A fitted model's guesses

crystal  method  remark  ΔEf [eV atom⁻¹]
amorphous SiAlLaOx (Si:Al:La = 78:17:5)  ML-r²SCAN  a learned potential made the glass  -2.98
glassy silicon aluminum oxynitride (Al/(Si+Al) = 0.3, N/(N+O) = 0.27)  ML-r²SCAN  a learned potential made the glass  -2.38